Estimated by a model fitted to DFT

Crystal  Space group  Case  Theory  Result
diamond (carbon)  -  Ga-Ge pair (Ga_C–Ge_C)  ML-estimated DFT-HSE06  binding energy (positive if they attract) (Ga_C(0) + Ge_C(0) → Ga_C–Ge_C(0)) -0.82 eV
2H-MoS2  P63/mmc  F on S's site next to Li on Mo's site  ML-DFT-HSE06  binding energy (positive if they attract) (F_S(0) + Li_Mo(-2) → F_S–Li_Mo(-2)) 2.23 eV